According to ML-HSE06 + SOC, the InxGa1−xAs (x = 0.8125)/AlxGa1−xAs (x = 0.9375) heterojunction, pseudomorphic on In0.75Al0.25As0.1875P0.8125(001) (remark: this method failed a lab check) has a hole barrier from the first layer into the second of 0.6 eV.
According to ML-HSE06 + SOC, ZnTe/Hg0.0625Mg0.9375S on GaAs(001) (remark: this method failed a lab check) has a hole barrier from the first layer into the second of 2.5 eV.
According to ML-HSE06 + SOC, the In0.75Ga0.25As0.4375P0.5625/ZnxMg1−xTe (x = 0.75) heterojunction, pseudomorphic on Zn0.5625Cd0.4375Se(001) (remark: this method failed a lab check) has a hole barrier from the first layer into the second of -0.2 eV.
At the ML-HSE06 + SOC level, ZnSe/AlAs on GaAs(001) (remark: this method failed a lab check) shows a hole barrier from the first layer into the second of -0.5 eV.
At the ML-HSE06 + SOC level, the In0.125Ga0.875As0.0625P0.9375/AlxGa1−xP (x = 0.625) heterojunction, pseudomorphic on AlAs0.4375P0.5625(001) (remark: this method failed a lab check) shows a hole barrier from the first layer into the second of 0.4 eV.
According to ML-HSE06 + SOC, the Si1−xGex (x = 0.96875)/InxAl1−xP (x = 0.5) heterojunction, pseudomorphic on GaAs(110) (remark: this method failed a lab check) has a hole barrier from the first layer into the second of 1.3 eV.
According to ML-HSE06 + SOC, the InxAl1−xP (x = 0.8125)/ZnS1−xSex (x = 0.5625) heterojunction, pseudomorphic on GaAs(110) (remark: this method failed a lab check) has a hole barrier from the first layer into the second of 0.7 eV.
At the ML-HSE06 + SOC level, Si0.21875Ge0.78125/Si0.90625Sn0.09375 on Si(110) (remark: this method failed a lab check) shows a hole barrier from the first layer into the second of 0.4 eV.
According to ML-HSE06 + SOC, the InxGa1−xAs (x = 0.75)/In0.75Al0.25As0.8125P0.1875 heterojunction, pseudomorphic on InP0.875Sb0.125(001) (remark: this method failed a lab check) has a hole barrier from the first layer into the second of 0.2 eV.
According to ML-HSE06 + SOC, the Al0.4375Ga0.5625As0.5P0.5/AlxGa1−xAs (x = 0.8125) heterojunction, pseudomorphic on GaAs(001) (remark: this method failed a lab check) has a hole barrier from the first layer into the second of 0.1 eV.
According to ML-HSE06 + SOC, the InxGa1−xAs (x = 0.4375)/In0.5Al0.375Ga0.125P heterojunction, pseudomorphic on GaAs(001) (remark: this method failed a lab check) has a hole barrier from the first layer into the second of 0.8 eV.
At the ML-HSE06 + SOC level, the GaSb/AlAs1−xSbx (x = 0.3125) heterojunction, pseudomorphic on InAs(001) (remark: this method failed a lab check) shows a hole barrier from the first layer into the second of 0.6 eV.
At the ML-HSE06 + SOC level, the ZnxCd1−xTe (x = 0.625)/Al0.9375Ga0.0625As0.4375Sb0.5625 heterojunction, pseudomorphic on Zn0.75Cd0.25Te(001) (remark: this method failed a lab check) shows a hole barrier from the first layer into the second of -0.2 eV.
According to ML-HSE06 + SOC, In0.5625Ga0.4375As0.875P0.125/In0.4375Al0.5625As0.1875Sb0.8125 on AlAs(001) (remark: this method failed a lab check) has a hole barrier from the first layer into the second of -0.8 eV.
At the ML-HSE06 + SOC level, Si0.125Ge0.875/Si0.96875Sn0.03125 on Si0.75Ge0.25(001) (remark: this method failed a lab check) shows a hole barrier from the first layer into the second of 0.8 eV.
At the ML-HSE06 + SOC level, the InxGa1−xP (x = 0.5)/InxGa1−xP (x = 0.8125) heterojunction, pseudomorphic on InP(110) (remark: this method failed a lab check) shows a hole barrier from the first layer into the second of 0.1 eV.